These calculated values have been blurred a little, so none is exact

alpha-GaN, interstitial Ga immediately neighbouring the P_N substitutional defect; approximate HSE06; binding energy, neutral complex from neutral partners: 0.48 eV
4H-SiC, N_i defect adjacent to O occupying one C site; approximate HSE06 (remark: O_C–N_i(+1) can rearrange into a lower defect; O_C–N_i can rearrange into a lower defect; N_i can rearrange into a lower defect); association energy for O_C(+2) + N_i(-1) → O_C–N_i(+1): 2.63 eV
diamond cubic Si, substitutional B on the Si site and the Mn interstitial side by side; approximate HSE06; Fermi-level-dependent binding energy at the conduction band's bottom: 0.11 eV
theta-Al2O3, Hf on Al's site next to a vacancy of O; approximate HSE06; binding energy (positive if they attract) (Hf_Al(+1) + v_O(0) → Hf_Al–v_O(+1)): -0.09 eV
baddeleyite (ZrO2), Nb substituting for Zr paired with interstitial F; approximate HSE06 (remark: Nb_Zr–F_i can rearrange into a lower defect; F_i can rearrange into a lower defect); binding energy associated with Nb_Zr(+1) + F_i(-1) → Nb_Zr–F_i(0): 0.56 eV
2H-MoS2 (P63/mmc), C-on-S substitution as a nearest neighbour of a single Se atom replacing S; approximate HSE06 (remark: C_S–Se_S(-1) has its parts in two layers); binding energy for C_S(-1) + Se_S(0) → C_S–Se_S(-1): -0.09 eV
bixbyite In2O3, Zn on In's site next to a vacancy of In; approximate HSE06 (remark: the host may rearrange around Zn_In–v_In(0)); charge-neutral pair binding energy: 1.64 eV
InGaZnO4 (P2/m), F_O substitution paired with a Mg atom occupying a Zn site, an ordered alloy; approximate HSE06; binding energy (positive if they attract) (between neutral defects): 0.03 eV
β-Ga2O3 (C2/m), N on the O site next to a H atom at an interstitial site; approximate HSE06 (remark: N_O–H_i(+5) may not be converged); binding energy (positive if they attract) (N_O(+4) + H_i(+1) → N_O–H_i(+5)): -1.38 eV
HfO2 (Pca21), O vacancy immediately neighbouring Al substituting for Hf; approximate HSE06; fixed-charge binding energy (q = -1): 0.53 eV
Hf0.5Zr0.5O2 in hafnia's polar orthorhombic form, with Hf and Zr in alternate (001) planes, yttrium replacing a hafnium atom beside substitutional scandium on the hafnium sublattice; approximate HSE06 (remark: the host may rearrange around Sc_Hf–Y_Hf(+2); the host may rearrange around Sc_Hf(+1); the host may rearrange around Y_Hf(+1)); reaction energy gain for Sc_Hf(+1) + Y_Hf(+1) → Sc_Hf–Y_Hf(+2): 0.45 eV